These calculated values have been blurred a little, so none is exact

The nearest-neighbour configuration of a single Nb atom replacing Hf and substitutional Sr on the Hf site in monoclinic HfO2 was studied in approximate HSE06, where its binding energy (positive if they attract) (Nb_Hf(-1) + Sr_Hf(-2) → Nb_Hf–Sr_Hf(-3)) equals -0.43 eV. The first-neighbour pair formed by Zn substituting for Al and one C atom in place of a host Al atom in alpha-Al2O3 was studied in approximate HSE06, where its binding energy of the pair in charge state +2 equals 1.05 eV.